Q: What does ML-r²SCAN+rVV10 give for a-Zr0.06Se0.94 (remark: a learned potential made the glass)?
A: The density is 4.3 g/cm³.